Surrogate-model predictions for known or invented materials (not first-principles results)

## S28Sc12Si5 (P1)
ML-DFT (r2SCAN) results
electron effective mass: 2.6 m₀

## Fddd Sc2Se3(001) on I41/amd NbBO4(110), fit 2
ML-r²SCAN+rVV10 results
remark: this method failed a lab check
work of separation: 0.6 J/m^2

## interface between a-Hf0.8Ti0.2O1.71N0.19 and 4H-SiC
ML-r²SCAN with hybrid band edges results
remark: a learned potential made the glass; this method failed a lab check
conduction band offset ΔEc (positive if lower in the semiconductor): 0.1 eV

## zinc chromium bromide (Zn2CrBr3) (Imm2)
ML-DFT (r2SCAN) results
bulk modulus: 13 GPa

## CuBSe2 (Pna21), Br on Se's site
ML-r²SCAN with HSE06 band edges results
remark: further charges may be stable
(+/0) CTL above the VBM: 1.4 eV

## Ca2Pd (Pnma)
ML-DFT (r2SCAN) results
ħω_p: 2.9 eV

## 1L-SnSe2 supported on Nb (100)
ML-r²SCAN+rVV10 results
Wad (unrelaxed): 7.0 J/m^2

## strontium copper phosphide (SrCuP) (P63/mmc), vacancy-mediated Sr self-diffusion, ion charge: 3, path: the easiest
ML-r²SCAN+rVV10 on a learned potential's paths results
diffusion barrier: 1.4 eV

## In(101) on BaWO4(101) (scheelite structure)
ML-r²SCAN+rVV10 with HSE06 band edges results
barrier height ΦBn: 2.2 eV

## HfO2-La2O3-Y2O3 glass (molar ratio 90.7:6:3.3)
ML-r²SCAN+rVV10 results
remark: a learned potential made the glass
ΔE_form: -3.8 eV/atom

## orthorhombic SBTi, (010) surface, from the bulk band edges
ML-hybrid DFT (HSE06) results
IP: 7.2 eV

## hafnium dysprosium niobium carbide (Hf2DyNb4C5) (C2/m)
ML-DFT (r2SCAN) results
bulk modulus: 199 GPa

## 1L-HfSe2 supported on Ir (100)
ML-r²SCAN+rVV10 results
Wad (unrelaxed): 1.5 J/m^2

## Ba3O5S2Sn2 (I4/mmm), (001) surface
ML-r²SCAN+rVV10 results
IP: 5.5 eV

## amorphous As53Ge9Sb28Te10
ML-r²SCAN+D3 results
remark: a learned potential made the glass
estimated gap without tail states: 1.1 eV

## Ba2Cu2STe2 (C2/m)
ML-r²SCAN+rVV10 results
mh*: 0.6 m₀

## double-layer SnI2
ML-r²SCAN+rVV10 results
remark: this method failed a lab check
work of separation: 0.19 J/m^2

## MoB/AlN (10-10)
ML-r²SCAN with HSE06 band edges results
remark: this method failed a lab check
barrier height ΦBn: 2.7 eV

## potassium silver tin sulfide (K2Ag2SnS4) (Fddd)
ML-DFT (r2SCAN) results
remark: without LO-TO splitting
highest-frequency Γ mode without LO–TO splitting: 356 cm-1

## NbIr3/3C-SiC (110)
ML-r²SCAN with HSE06 band edges results
remark: this method failed a lab check
barrier height ΦBn: 0.8 eV

## bismuth magnesium vanadium oxide (BiMg2V3O12) (C2/c)
ML-DFT (r2SCAN) results
electron effective mass: 2.1 m₀

## Mg (0001) on top of sinoite-type Si2N2O (110)
ML-r²SCAN+rVV10 with HSE06 band edges results
barrier height ΦBn: 3.4 eV

## TeO_x-inserted amorphous SiO2/HfO2 at a cation dose of 10.9×10¹⁴ cm⁻²
ML-DFT (r2SCAN) results
remark: a learned potential made the glass; this method failed a lab check; the HfO2 is largely crystalline
threshold voltage shift ΔVth: -0.91 V

## Ag2Ge2Si (P4/mbm)
ML-DFT (r2SCAN) results
estimated E_gap: 0.0 eV

## metallic silver, dilute Pd impurity
ML-DFT (r2SCAN) results
ΔH_sol (elemental solute reference): -0.2 eV

## elemental bismuth (R-3m), dilute Nb impurity
ML-r²SCAN+rVV10 results
ΔH_sol (elemental solute reference): 2.6 eV

## a-Al2O3–largely disordered AlNi interface, interfacial oxygen 2 nm⁻²
ML-DFT (r2SCAN) results
remark: a learned potential made the glass; this method failed a lab check
effective workfunction Φ_eff: 4.1 eV

## Ba5ClNb3O12 (P63/m), neutral O vacancy defect (Vac_O), O-rich
ML-r²SCAN+U results
E_f: 5.8 eV

## barium scandium ruthenium oxide (Ba2ScRuO6) (Fm-3m)
ML-r²SCAN and HSE06 results
static εr: 28

## ordered GaSe0.5S2.5 (P1), I incorporated on the S sublattice (I_S), in the growth that favours it most
ML-r²SCAN with HSE06 band edges results
remark: further charges may be stable
defect formation enthalpy with the Fermi energy at midgap: 1.7 eV

## a-HfO2–Hf3Sn interface, interfacial oxygen 2 nm⁻²
ML-DFT (r2SCAN) results
remark: a learned potential made the glass
W_sep (unrelaxed): 3.4 J/m^2

## BaSr7SiGe7S24 (P-1), N on S's site
ML-r²SCAN with HSE06 band edges results
remark: further charges may be stable
acceptor ionization energy (0/−): 0.9 eV